Estimates from a network trained on simulations for materials that may not exist:

formula	space group	case	method	remark	result
Zn(0001) in contact with TaN-terminated Ta<sub>2</sub>N(11−21)	-	-	ML-r2SCAN+rVV10	this method failed a lab check	ideal work of separation 2.5 J/m2
ScMn3Fe4F24	P-3	-	ML-r2SCAN+U+rVV10	without LO-TO splitting	maximum zone-center phonon frequency (no LO-TO splitting) 676 cm-1
SrCo<sub>2</sub>In<sub>5</sub>	Immm, orthorhombic	-	ML-r2SCAN meta-GGA	-	shear elastic modulus 31 GPa
Ti(0001)/MoSSe monolayer (S side down)	-	-	ML-r2SCAN+rVV10 with HSE06 band edges	this method failed a lab check	Schottky barrier Φ<sub>n</sub> 0.8 eV
Al(111)/BaZnOS(010) interface	-	-	ML-r2SCAN+rVV10 with HSE06 band edges	this method failed a lab check	Schottky barrier Φ<sub>n</sub> 0.6 eV
Zr4NiIr3	I4/mmm	(116) surface	ML-r2SCAN meta-GGA	-	work function Φ 3.8 eV
Nb(110) on Ca-ended CaZrO3(010) (orthorhombic perovskite structure)	-	-	ML-r2SCAN+rVV10	this method failed a lab check	ideal work of separation 1.5 J/m2
fcc Cu	-	dilute Ag impurity	ML-r2SCAN meta-GGA	-	solution energy E<sub>sol</sub> (elemental solute reference) 0.6 eV
Ag2BeSiO4	I-4	Si on O's site	ML-HSE06 hybrid DFT	further charges may be stable	(0/-1) CTL above the VBM 2.3 eV
YNi<sub>3</sub>/3C-SiC(100) contact	-	-	ML-r2SCAN meta-GGA	-	interfacial energy per unit area (γ<sub>int</sub>) 1.3 J/m2
a-AlGeHfO<sub>x</sub>N<sub>y</sub> (Al:Ge:Hf = 51:36:13, O:N = 56:44)	-	-	ML-r2SCAN+rVV10	a learned potential made the glass	ΔE<sub>f</sub> -1.9 eV atom⁻¹
melt-quenched amorphous As<sub>18</sub>Sb<sub>18</sub>Se<sub>64</sub>	-	-	ML-r2SCAN+rVV10	a learned potential made the glass	density ρ 4.8 g/cm3
InGaP<sub>2</sub>(100) [zincblende (110)] deposited on Sr<sub>2</sub>Nb<sub>2</sub>O<sub>7</sub>(010)	-	-	ML-r2SCAN+rVV10	this method failed a lab check	ideal work of separation 0.9 J/m2
SrSnO<sub>3</sub>–BaSn<sub>0.25</sub>Ti<sub>0.75</sub>O<sub>3</sub> heterointerface, coherently strained to (001)-oriented SrTiO<sub>3</sub>	-	-	an ML model of a dielectric-dependent hybrid+SOC	this method failed a lab check	band offset CBM(BaSn<sub>0.25</sub>Ti<sub>0.75</sub>O<sub>3</sub>) − CBM(SrSnO<sub>3</sub>) -0.4 eV
melt-quenched amorphous 82.8HfO<sub>2</sub>·7.5La<sub>2</sub>O<sub>3</sub>·9.7SiO<sub>2</sub>	-	-	ML-r2SCAN+rVV10	a learned potential made the glass	ΔE<sub>f</sub> -3.7 eV atom⁻¹
a-Ni<sub>44</sub>Zr<sub>41</sub>C<sub>15</sub> (ρ = 2.590 g/cm³)	-	-	ML-r2SCAN+rVV10	a learned potential made the glass	ΔE<sub>f</sub> -0.2 eV atom⁻¹
half-Heusler YNiSb	-	Se<sub>Sb</sub>	ML-r2SCAN with HSE06 band edges	further charges may be stable	(+1/0) CTL above the VBM 0.4 eV
Sr<sub>2</sub>V<sub>2</sub>O<sub>7</sub>	C2/m, monoclinic	evaluated at temperature T = 300 K	ML-r2SCAN meta-GGA	-	κ<sub>L</sub> (isotopically pure) 2.3 W m⁻¹ K⁻¹
K<sub>0.5</sub>Ag<sub>0.5</sub>TaO<sub>3</sub>–LaAl<sub>0.75</sub>Y<sub>0.25</sub>O<sub>3</sub> heterointerface, coherently strained to (001)-oriented LSAT	-	-	an ML model of a dielectric-dependent hybrid+SOC	this method failed a lab check	band offset CBM(LaAl<sub>0.75</sub>Y<sub>0.25</sub>O<sub>3</sub>) − CBM(K<sub>0.5</sub>Ag<sub>0.5</sub>TaO<sub>3</sub>) 2.5 eV
Tl4TiSnO6	Cmmm	at 300 K	ML-r2SCAN+U	-	κ<sub>L</sub> (isotopically pure) 1.3 W m⁻¹ K⁻¹
melt-quenched amorphous Si<sub>0.6</sub>Sr<sub>0.4</sub>O<sub>1.286</sub>N<sub>0.209</sub>	-	-	ML-r2SCAN meta-GGA	a learned potential made the glass	formation energy E<sub>f</sub> -2.8 eV atom⁻¹
melt-quenched amorphous Si<sub>0.58</sub>Al<sub>0.36</sub>Y<sub>0.06</sub>O<sub>0.933</sub>N<sub>0.572</sub>	-	-	an ML model of a learned potential	-	density ρ 3.0 g/cm3
melt-quenched amorphous 53SiO<sub>2</sub>·40MgO·7TiO<sub>2</sub>	-	-	ML-r2SCAN meta-GGA	a learned potential made the glass	DC dielectric constant 7.1
CsLiYCl<sub>5</sub>	C2/c, monoclinic	-	ML-r2SCAN+rVV10	-	CBM effective mass 1.8 mₑ